These calculated values have been blurred a little, so none is exact.

Using approximate r2SCAN with HSE06 band edges, we find that the hole barrier for Hf3Ge2 on O-terminated diamond(001) (remark: this method failed its lab check) is about 2.07 eV.
In approximate r2SCAN with HSE06 band edges, the hole barrier associated with a NiSb2/InAlP2(001) Schottky contact (remark: this method failed its lab check) is about 0.70 eV.
Here the hole barrier for a LaPt2/GaN(000-1) Schottky contact (remark: this method failed its lab check) is given by approximate r2SCAN with HSE06 band edges as 0.5 eV.
Note that the approximate r2SCAN with hybrid band edges hole barrier for amorphous Al0.7Nb0.3O1.8 in contact with Ga2AsSb (remark: a learned potential made the glass; this method failed its lab check) is 4.11 eV.
Approximate r2SCAN+rVV10 with HSE06 band edges predicts the hole barrier for Rh(100)/monolayer MoTe2 (remark: this method failed a lab check: a barrier's change between two contacts, against spectra) to be 0.26 eV.
This section concerns Cr3Si on Si(110), with segregated Al (remark: this method failed its lab check), whose hole barrier in approximate r2SCAN with HSE06 band edges is 0.54 eV.
According to approximate r2SCAN+rVV10 with HSE06 band edges, the hole barrier for a Ni3Sn4(001) (C2/m) contact to RbCl(100) (Fm-3m) (remark: this method failed a lab check: a barrier's change between two metals on one substrate) equals 4.0 eV.
